ML estimates for real and hypothetical materials:

Calculations on interstitial calcium diffusion in SnBiCa (space group P63mc) (path: the easiest) with ML-r2SCAN on a learned potential's paths yield a migration barrier of 0.6 eV.

Calculations on interstitial barium diffusion in Ta2BaO6 (space group Pbam) (ion charge: 2, path: the easiest) with ML-r2SCAN on a learned potential's paths yield a migration barrier of 3.3 eV.

Calculations on copper vacancy hopping in HgCu2GeTe4 (space group I-42m) (ion charge: 1, path: the easiest) with ML-r2SCAN on a learned potential's paths yield a migration barrier of 1.0 eV.

Calculations on Er migration by the interstitial mechanism in Er5Tl3 (space group I4/mcm) (path: the easiest) with ML-r2SCAN on a learned potential's paths yield a migration barrier of 0.5 eV.

With ML-HSE06 on a learned potential's paths, we obtain for interstitial barium diffusion in Ag2BaSiO4 (space group I-42m) (ion charge: 1, path: the easiest) a migration barrier of 0.5 eV.

With ML-r2SCAN on a learned potential's paths, we obtain for iron vacancy hopping in AlFeLa3Se7 (space group P63) (ion charge: 2, path: the easiest) a migration barrier of 0.7 eV.

Calculations on oxygen vacancy hopping in HfSr6O8 (space group Fm-3m) (ion charge: -2, path: the easiest) with ML-HSE06 on a learned potential's paths yield a migration barrier of 1.9 eV.

With ML-r2SCAN on a learned potential's paths, we obtain for Cs migration by the vacancy mechanism in CsGe (space group I41/acd) (charge: 2, path: the easiest) a migration barrier of 0.3 eV.